Surrogate-model predictions

ML-estimated r2SCAN+rVV10 gives Sn(100) on a Sr-terminated SrMoO3(001) substrate (remark: this method has passed no lab check, and failed one on pairs that react) a work of separation of 0.99 J/m².

ML-estimated r2SCAN+rVV10 predicts that Pm-3m YPt3(111) on P6422 TaSi2(0001) has a work of separation of 3.92 J/m².